README: all listed values are machine-learned estimates of what the stated method would give and should not be cited as calculations or measurements. Some random noise has been added.

With ML-estimated HSE06, the total association energy (energy released when the vacancy and all dopants come together, all species neutral) for a vacancy whose nearest neighbours include two N and one Be in Ge is about 4.2 eV.
The ML-estimated HSE06 result for the pair binding strength (energy by which the neutral pair lies below its separate neutral constituents) of the 1NN complex of an extra Fe atom between lattice sites with the C_Ge substitutional defect in Ge is about 1.4 eV.
ML-estimated HSE06 | the 1NN complex of a single Na interstitial with the Se-on-Ge substitution in Ge (Fd-3m) | pair dissociation energy (energy needed to split the neutral pair into isolated neutral defects) | 0.1 eV
With the ML-estimated HSE06 functional, the binding energy (neutral pair relative to its separate neutral parts, positive if bound) for a substitutional Cl atom as a nearest neighbour of Cl at an interstitial site in Ge (Fd-3m) works out to 2.4 eV.
Note on a cluster of four Be substituted next to a vacancy in silicon after capturing one W atom in an interstitial position: capture energy (drop in energy on adding one neutral interstitial to the neutral cluster) with ML-estimated HSE06 is about 3.2 eV.
Within the ML-estimated HSE06 approximation, the neutral-pair binding energy for Bi on the Ge sublattice with Zr occupying one Ge site as its nearest neighbour in germanium takes the value 1.6 eV.
Next is the complex formed when Li at an interstitial site joins a dopant-vacancy complex of composition MgV in germanium (remark: all defects neutral), where ML-estimated HSE06 puts the incremental interstitial binding energy at 1.69 eV.
Our ML-estimated HSE06 estimate of the total binding energy (energy released on assembling the neutral cluster from isolated neutral defects) for a complex of one vacancy and three In and one N on adjoining lattice sites in Ge (Fd-3m) is 4.5 eV.
With ML-estimated HSE06, the pair binding energy (energy of the isolated neutral defects minus that of the neutral pair) for one Pd atom in place of a host Si atom with substitutional Sr on the Si site as its nearest neighbour in SiGe (F-43m) is about 1.08 eV.
Method: ML-estimated HSE06; property: defect binding energy (pair and separate parts all uncharged, positive means bound); structure: SiGe, ordered as zinc blende (the real alloy is random) containing substitutional Pd on the Si site and one Sb atom in place of a host Si atom as nearest neighbours; value: 1.5 eV.
